{"compound": "RhSbS4", "space_group": "C2/m", "system": "(001) surface", "method": "ML-r2SCAN+rVV10", "ionization potential [eV]": 6.1}
{"compound": "PoCl₃F (100) surface", "space_group": "C2/m", "method": "ML-r2SCAN+rVV10", "ionization potential [eV]": 8.1}
{"compound": "WCuF₆ (100) surface", "space_group": "P2₁/m", "method": "ML-r2SCAN+U", "ionization potential [eV]": 6.5}
{"compound": "HgK₂F₄ (001) surface", "space_group": "I4/mmm", "method": "ML-DFT (r2SCAN)", "ionization potential [eV]": 5.7}
{"compound": "NbP₂S₈ (001) surface", "space_group": "P-4n2", "method": "ML-r2SCAN+rVV10", "ionization potential [eV]": 5.8}
{"compound": "Na₃PS₄ (110) surface", "space_group": "Pmn2₁", "method": "ML-DFT (r2SCAN)", "ionization potential [eV]": 4.9}
{"compound": "Zr₂₄AsO₄₇ (010) surface", "space_group": "P1", "method": "ML-DFT (r2SCAN)", "ionization potential [eV]": 4.7}
{"compound": "H₂UO₄ (001) surface", "space_group": "P2₁/c", "method": "ML-r2SCAN+D4", "ionization potential [eV]": 7.4}
{"compound": "Bi₂SeS₂ (100) surface", "space_group": "P2₁/m", "method": "ML-r2SCAN+D4", "ionization potential [eV]": 5.7}
{"compound": "Ni₂P₂O₇ (111) surface", "space_group": "P2₁/c", "method": "ML-r2SCAN+U", "ionization potential [eV]": 7.6}
{"compound": "MoAg₂S₄ (010) surface", "space_group": "Fddd", "method": "ML-DFT (r2SCAN)", "ionization potential [eV]": 5.9}
{"compound": "NiTi₂Ca₄CsO₁₀ (010) surface", "space_group": "P2₁/c", "method": "ML-r2SCAN+rVV10", "ionization potential [eV]": 3.8}
{"compound": "Cs2Rb3H5", "space_group": "C2/m", "system": "(111) surface", "method": "ML-r2SCAN+rVV10", "ionization potential [eV]": 3.1}
{"compound": "CdZn3S4", "space_group": "P21", "system": "(30-1) surface", "method": "ML-r2SCAN+rVV10", "ionization potential [eV]": 6.3}
{"compound": "Ag₄SeS (011) surface", "space_group": "P1", "method": "ML-r2SCAN+rVV10", "ionization potential [eV]": 5.6}
{"compound": "Co₃V₂MgSb₃ (310) surface", "space_group": "Imm2", "method": "ML-DFT (r2SCAN)", "ionization potential [eV]": 4.2}